Co1 Ga1 Pt1 Ta1 (F-43m), neutral Pt vacancy, Pt-rich
functional: ML-r²SCAN
formation energy: 1.8 eV